Approximate values: calculated results with some random noise added.

The approximate r2SCAN meta-GGA result for the lowest energy found relative to the nearest pair (charge 0, 4.67 Å apart) of F incorporated on the O sublattice complexed with N incorporated on the O sublattice in cubic Y₂O₃ (Ia3̄) is 0.4 eV.
With the approximate r2SCAN meta-GGA functional, the lowest energy found relative to the nearest pair (charge -1, 4.54 Å apart) for Ca on Hf's site next to Ta on Hf's site in monoclinic HfO2 (P21/c) works out to about 0.1 eV.
Approximate r2SCAN meta-GGA predicts the lowest energy found relative to the nearest pair (charge +2, 4.37 Å apart) for O incorporated on the N sublattice complexed with S incorporated on the N sublattice in wurtzite AlN to be -0.16 eV.
The approximate r2SCAN meta-GGA result for the lowest energy found relative to the nearest pair (charge +1, 4.31 Å apart) of C incorporated on the O sublattice complexed with W incorporated on the In sublattice in c-In₂O₃ (remark: a level of C_O–W_In may be missing) is about 1.38 eV.
